* Pd(111)/1L PtTe$_2$: ML-r²SCAN+rVV10 with HSE06 band edges (remark: this method failed a lab check) electron barrier 1.03 eV
* Y$_2$O(SO$_4$) (P$\bar{4}$2$_1$c), zirconium at the yttrium position (ZrY): ML-r²SCAN with HSE06 band edges (remark: further charges may be stable) transition level above valence band (+1/0) 4.26 eV
* Im$\bar{3}$m Mo(100) on a P$\bar{3}$m1 CaCd$_2$As$_2$(0001) substrate: ML-r²SCAN+rVV10 with HSE06 band edges (remark: this method failed a lab check) electron barrier 0.22 eV
* Zn$_3$InPS$_3$ (Pmm2), temperature: 300: ML-r2SCAN mean lattice thermal conductivity with one isotope of each element at 300 K by the Boltzmann equation in r2SCAN 19.3 W/(m K)
* CdInAlTe$_4$ (I$\bar{4}$): ML-r2SCAN (remark: without LO-TO splitting) highest zone-center phonon 306 cm-1
* (001) anticotunnite magnesium silicide surface: ML-PBEsol work function 3.58 eV
* TiMo on amorphous Al2O3 with 4.5 O/nm² between them: ML-r2SCAN (remark: a learned potential made the glass; this method failed a lab check) effective work function 4.04 eV
* La$_4$IrGe$_3$ (Pmm2): ML-r²SCAN+rVV10 shear modulus 25.8 GPa